# Surrogate-model predictions for possibly hypothetical materials (not simulated directly)

compound & symmetry & theory & result \\
\hline
Zr3GeO8 & I-42m, no. 121 & ML-r2SCAN meta-GGA & electronic permittivity by r2SCAN 4.79 \\
Ba8Mg7Zn16CuS32 & P-1, no. 2 & ML-r2SCAN meta-GGA & electronic permittivity by r2SCAN 5.42 \\
Pr4Mn3O12 & P-1 & ML-HSE06 hybrid DFT & electronic permittivity 5.59 \\
PbGe2O4 & P4_2/mbc, no. 135 & ML-r2SCAN meta-GGA & electronic permittivity by r2SCAN 4.98 \\
Sr3Ca2Si2N6 & C2/c & ML-r2SCAN meta-GGA & electronic permittivity 4.85 \\
Bi15GaV16O64 & I-4m2 & ML-r2SCAN and HSE06 & electronic permittivity 4.73 \\
PSbTeSe2 & R3m, no. 160 & ML-r2SCAN meta-GGA & electronic permittivity 26.0 \\
Y2O2(TeO3) & Aem2 & ML-r2SCAN meta-GGA & electronic permittivity 3.94 \\
Mg5Te4S & P3m1, no. 156 & ML-r2SCAN and r2SCAN+rVV10 & electronic permittivity 4.77 \\
Ra2PbTiO6 & P4mm & ML-r2SCAN meta-GGA & electronic permittivity 5.52 \\
VSiO(PO4)2 & P-1, no. 2 & ML-HSE06 hybrid DFT & electronic permittivity 2.81 \\
scheelite-type ThGeO4 & - & ML-r2SCAN meta-GGA & electronic permittivity 4.16 \\
YFeCu2O2Se2 & C2, no. 5 & ML-r2SCAN meta-GGA & electronic permittivity 10.1 \\
W2P2O7 & C2/m, no. 12 & ML-HSE06 hybrid DFT & electronic permittivity 3.68 \\
BaAl2Pt2Pb2O10 & P-1, no. 2 & ML-r2SCAN meta-GGA & electronic permittivity by r2SCAN 4.78 \\
AcYO3 & Pnma, no. 62 & ML-r2SCANh & electronic permittivity 4.00 \\